## Sr3Sb4 (Cmcm)
ML-r2SCAN results
bulk modulus: 35.4 GPa

## cubic O8Sr6Zr (Fm-3m), N_O
ML-r2SCAN with HSE06 band edges results
remark: further charges may be stable
acceptor ionization energy (0/-1): 2.46 eV